ML estimates for materials that may not exist (not first-principles results):

monoclinic Ba2AgAl4Ge3 (Cm) by ML-r²SCAN => formation energy per atom -0.4 eV atom⁻¹